Output of a DFT surrogate for real and hypothetical materials:

At the ML-HSE06+SOC level, the junction between Zn0.25Mg0.75S and In0.5Ga0.5As0.3125P0.6875, coherently strained to (110)-oriented Ge (remark: this method failed a lab check) shows a hole barrier from the first layer into the second of -2.09 eV.
At the ML-r2SCAN meta-GGA level, AcPdMg [No. 62] shows a formation energy of -0.63 eV/atom.